compound & theory & electron barrier [eV] \\
\hline
Mo(110) deposited on BaSO4(100) & ML-r2SCAN+rVV10 with HSE06 band edges & 2.9 \\
Bi(0001) deposited on Ca-ended CaTiO3(010) & ML-r2SCAN+rVV10 with HSE06 band edges & 2.0 \\
Cr(110) on LiF(110) (rock salt structure) & ML-r2SCAN+rVV10 with HSE06 band edges & 5.2 \\
Ba(110) on TiO2-ended BaTiO3(001) (cubic perovskite structure) & ML-r2SCAN+rVV10 with HSE06 band edges & -0.2 \\
Ti(0001) on InTaO4(010) (wolframite structure) & ML-r2SCAN+rVV10 with HSE06 band edges & 1.1 \\
CuZn(110) on KCl(001) (rock salt structure) & ML-r2SCAN+rVV10 with HSE06 band edges & 3.4 \\
V(110) deposited on KBr(110) & ML-r2SCAN+rVV10 with HSE06 band edges & 1.1 \\
Cu(001) deposited on BaWO4(001) & ML-r2SCAN+rVV10 with HSE06 band edges & 1.9 \\
Cr(110) deposited on YF3(111) & ML-r2SCAN+rVV10 with HSE06 band edges & 3.5 \\
Ga(010) deposited on Hf-ended SrHfO3(101) & ML-r2SCAN+rVV10 with HSE06 band edges & 2.4 \\
Cu3Au(111) deposited on LaGaO3(120) & ML-r2SCAN+rVV10 with HSE06 band edges & 2.6 \\
Cd(0001) on LaScO3(100) (orthorhombic perovskite structure) & ML-r2SCAN+rVV10 with HSE06 band edges & 2.3 \\
La(001) deposited on WO3(010) & ML-r2SCAN+rVV10 with HSE06 band edges & 0.0 \\
CoAl(110) deposited on α-cristobalite-structured SiO2(001) & ML-r2SCAN+rVV10 with HSE06 band edges & 3.3 \\
Cu(001) deposited on GaPO4(01−12) & ML-r2SCAN+rVV10 with HSE06 band edges & 2.4 \\
Mo(110) deposited on YF3(010) & ML-r2SCAN+rVV10 with HSE06 band edges & 3.4 \\
Zr(0001) deposited on CaWO4(001) & ML-r2SCAN+rVV10 with HSE06 band edges & 1.0 \\
NiAl(110) deposited on LaScO3(001) & ML-r2SCAN+rVV10 with HSE06 band edges & 2.2 \\
W(110) deposited on Ti-ended PbTiO3(100) & ML-r2SCAN+rVV10 with HSE06 band edges & 0.4 \\
Fe(110) on ScPO4(100) (zircon structure) & ML-r2SCAN+rVV10 with HSE06 band edges & 2.1 \\
Al(001) deposited on Sc2O3(110) & ML-r2SCAN+rVV10 with HSE06 band edges & 1.5 \\
Na(110) deposited on CaWO4(001) & ML-r2SCAN+rVV10 with HSE06 band edges & 0.4 \\
CuZn(110) on ZrO2(111) (baddeleyite structure) & ML-r2SCAN+rVV10 with HSE06 band edges & 1.3 \\
Al(111) deposited on ZrSiO4(101) & ML-r2SCAN+rVV10 with HSE06 band edges & 1.9 \\
Pb(111) on LiNbO3(11−20) (lithium niobate structure) & ML-r2SCAN+rVV10 with HSE06 band edges & 0.6 \\
Pd(001) on MgO(110) (rock salt structure) & ML-r2SCAN+rVV10 with HSE06 band edges & 3.6 \\
TiN(001) deposited on Li3PO4(110) & ML-r2SCAN+rVV10 with HSE06 band edges & 3.1 \\
Al(111) deposited on CaTiO3(100) & ML-r2SCAN+rVV10 with HSE06 band edges & 0.0 \\
Sb(0001) on BeAl2O4(100) (olivine structure) & ML-r2SCAN+rVV10 with HSE06 band edges & 5.4 \\
Cu3Au(111) deposited on LaInO3(001) & ML-r2SCAN+rVV10 with HSE06 band edges & 1.8 \\
Ag(111) on Ti-ended CaTiO3(010) (orthorhombic perovskite structure) & ML-r2SCAN+rVV10 with HSE06 band edges & 0.4 \\
Ti(0001) deposited on CeO2(110) & ML-r2SCAN+rVV10 with HSE06 band edges & 0.6 \\